PdRh3Sc2Zr2 (R-3, no. 148) was studied in ML-r2SCAN, where its cohesive energy equals 5.89 eV/atom.